Estimates, from a fitted model

# ML-estimated volume per atom V₀ [Å³]; ML-estimated θ_D [kelvins]; ML-estimated Young's modulus [GPa]; ML-estimated highest phonon frequency [cm-1]; ML-estimated modulus of compression [GPa]
Zn2V2SrO8 (space group I41/acd, no. 142) 13.60 372 85 935 72
BiBrF8 16.02 175 23.0 668 17
Sc6YbSrRbSe12 25.4 242 67 296 53
PbMg0.19Mn0.01Nb0.4Ti0.4O3 13.07 319 123 816 90
Ti2PbAgO6 11.85 380 159 751 150
AsMg2IO7 13.08 390 88 934 58
NaNiO3 11.26 397 84 708 62
NH9CoC2O4Br2 (space group P21, no. 4) 11.17 271 23.6 3278 18
HgVLiO4 12.66 289 70 885 76
Os2BeCl9 24.3 157 19.8 605 13
Na3CN3O5 13.07 300 28.2 1989 24
CaNbO3F 12.94 431 119 839 100
V2N2O7F2 13.04 300 37.8 1498 21
PSCl9O 26.2 152 10.4 988 7.6
SrH6C4S4 15.08 233 16.8 3111 13
Li12SrI2N4 14.77 413 78 650 44
Ba0.61Ca0.39ZrO3 14.12 538 226 772 150
VRh2.25Ir0.75 13.56 460 422 232 260
Ca1.97Ba0.03CoWO6 11.71 461 179 825 150
Li2Zn3(SeO3)4 13.60 308 53 859 38
Ti4Mg3CaO12 (space group Im-3, no. 204) 10.25 712 275 799 190
Cd3Rb3Cl8OH 25.8 176 26.6 792 24
Pb2Ga2Al7 20.4 240 59 299 63
K2Fe2C3O6F3 13.84 352 52 1446 43